Rb3AsSe3 (P213) was studied in ML-r2SCAN+rVV10, where its G equals 7.1 GPa.
Within ML-r2SCAN+U, Mg2SnTaO6 (P-1) is found to have a G of 71 GPa.
O3Au8 (Immm) was studied in ML-r2SCAN meta-GGA, where its G equals 14.8 GPa.
Within ML-r2SCAN+U, GaGeSbO6 (P4_2nm) is found to have a G of 125 GPa.